Neural-network predictions for real and hypothetical materials.

Calculations on triclinic NbSb2O5Cl (P-1) with ML-DFT-r2SCAN yield an elastic modulus c13 of 22 GPa. With ML-DFT-r2SCAN, we obtain for rhombohedral Ca2RhNi3 (R-3m) an elastic modulus c13 of 74 GPa. Calculations on monoclinic LaSnF7 (P2_1/c) with ML-DFT-r2SCAN yield an elastic modulus c13 of 30 GPa. Calculations on GeNiCo (Fddd) with ML-DFT-r2SCAN yield an elastic modulus c13 of 120 GPa. Calculations on Na2NiSn (P63/mmc) with ML-DFT-r2SCAN yield an elastic modulus c13 of 12 GPa. Calculations on rhombohedral Mn4SnSe8 (R-3m) with ML-DFT-r2SCAN yield an elastic modulus c13 of 20 GPa. Calculations on trigonal Sr3As6O6N8 (P-3) with ML-DFT-r2SCAN yield an elastic modulus c13 of 36 GPa. Calculations on Mn7Pd2La (I4/mmm) with ML-DFT-r2SCAN yield an elastic modulus c13 of 63 GPa. With ML-DFT-r2SCAN, we obtain for orthorhombic Sc2NbV2Pt4 (Amm2) an elastic modulus c13 of 121 GPa. Calculations on monoclinic Ba2SnTe2S2 (Cm) with ML-r²SCAN+rVV10 yield an elastic modulus c13 of 21 GPa. Calculations on monoclinic Zr3Cu5Sb3Pd4Ru3 (C2/m) with ML-DFT-r2SCAN yield an elastic modulus c13 of 119 GPa. Calculations on orthorhombic CaIrGaAl (Cmc2_1) with ML-DFT-r2SCAN yield an elastic modulus c13 of 47 GPa. Calculations on orthorhombic YPdAl2 (Cmcm) with ML-DFT-r2SCAN yield an elastic modulus c13 of 77 GPa. With ML-DFT-r2SCAN, we obtain for tetragonal Nb8W (I4/mmm) an elastic modulus c13 of 147 GPa. Calculations on hexagonal Ti3Te4 (P6_3/m) with ML-DFT-r2SCAN yield an elastic modulus c13 of 26 GPa. With ML-DFT-r2SCAN, we obtain for tetragonal PtPd2Zn4 (I4/mmm) an elastic modulus c13 of 120 GPa. Calculations on monoclinic Pr2HfO5 (P2_1/m) with ML-DFT-r2SCAN yield an elastic modulus c13 of 96 GPa. With ML-r²SCAN+rVV10, we obtain for triclinic C12H16F6N2O4Mn2 (P-1) an elastic modulus c13 of 19 GPa. With ML-DFT-r2SCAN, we obtain for trigonal Ir5Pt6Cu4 (P3m1) an elastic modulus c13 of 168 GPa. With ML-DFT-r2SCAN, we obtain for hexagonal In3CuSc5 (P-62m) an elastic modulus c13 of 43 GPa. With ML-DFT-r2SCAN, we obtain for monoclinic BaAuSe3S (P2_1/m) an elastic modulus c13 of 19 GPa. Calculations on rhombohedral Al2Ag3B5O12 (R32) with ML-DFT-r2SCAN yield an elastic modulus c13 of 67 GPa. With ML-r²SCAN+rVV10, we obtain for rhombohedral Tb4Te4As6Se7 (R3m) an elastic modulus c13 of 18 GPa. Calculations on orthorhombic SrGd2BeO5 (Pnma) with ML-DFT-r2SCAN yield an elastic modulus c13 of 90 GPa.